Properties predicted by machine learning

Within ML-r2SCAN, quasi-harmonic to first order, Ca5Zn3O8 (P3m1) is found to have a mean linear thermal expansion at 300 K by r2SCAN of 8.8 10⁻⁶/K.
Within ML-r2SCAN+rVV10, W(110) on TaSi2(0001) (C40 structure) (remark: this method failed a lab check) is found to have a work of separation of 5.44 J/m².
Within ML-r2SCAN, the (110) facet of LaSc5C6 (C2/m) is found to have a surface energy of 1.17 J/m2.
TbPd5In2 (I4/mmm) was studied in ML-r2SCAN, where its phonon-limited resistivity at 300 K equals 11.1 μΩ cm.
The (001) facet of Li3TaTe4 (I-42m) was studied in ML-r2SCAN+rVV10, where its ionization energy equals 5.73 eV.
ZnO(0001) contacted by MgEr was studied in ML-r2SCAN with HSE06 band edges (remark: this method failed a lab check; 4f levels left out), where its electron barrier equals -0.07 eV.
Within ML-r2SCAN, the niobium–bismuth anti-site defect pair in bismuth niobate (C2/c) (charge: 0) is found to have an energy to exchange two nearby atoms of 2.61 eV.
Within ML-r2SCAN+rVV10, a-B0.73Nb0.27O1.77 (remark: a learned potential made the glass) is found to have a Young's modulus of 43.2 GPa.
Within ML-r2SCAN, the (111) facet of Ba3SrGa8Ir4Pt4 (P23) is found to have a work function of 3.27 eV.
HfNi2Si2 on InGaAs2(110) was studied in ML-r2SCAN, where its interface energy equals 1.13 J/m².
c-BN(110) contacted by IrSi was studied in ML-r2SCAN with HSE06 band edges (remark: this method failed a lab check), where its electron barrier equals 3.02 eV.
Within an ML model of the study of adsorption in HSE06 (starting from r2SCAN+rVV10's structures), the (01-18) facet of Hf3ScO4 (R-3m) is found to have an adsorption energy of S by HSE06 of -3.38 eV.